Rough figures, taken from calculations and perturbed at random.

Approximate r²SCAN+rVV10 with HSE06 band edges conduction band offset ΔEc (positive if lower in phosphorene) for a vertical Bi₂Te₃/phosphorene heterostructure of monolayers: about -0.60 eV.
The approximate DFT (r2SCAN) value of the metastable transition level ε(5+/4+) measured from the VBM for N on O's site next to Ti on Hf's site in HfZrO4 (Pc, an ordered alloy) (remark: the host may rearrange around N_O–Ti_Hf(+5)) is 0.41 eV.
In the case of B on C's site next to Ge on C's site in C (Fd-3m), the transition level ε(+/0) measured from the VBM from approximate DFT (r2SCAN) is about 0.10 eV.
For reference, the approximate hybrid DFT (HSE06) impurity energy at the interface relative to the Si interior for interstitial Cu at the Si₀.₅Ge₀.₅/Si(110) interface (impurity sheet density 1.19×10¹⁴ cm⁻²) (remark: the alloy is an ordered stand-in) is about -0.06 eV.
If approximate r²SCAN+rVV10 is used for Fd-3m Si(100) on I4/mcm RbN3(001), the resulting interfacial work of separation is 1.2 J m-2.
If you need the energy at the Ge site in bulk Si₀.₇₅Ge₀.₂₅ relative to the main interface site for Bi substituting for Ge or Si at the Si₀.₇₅Ge₀.₂₅/Si(001) heterointerface (impurity sheet density 1.69×10¹⁴ cm⁻²) (remark: the alloy is an ordered stand-in), approximate hybrid DFT (HSE06) gives -0.02 eV.
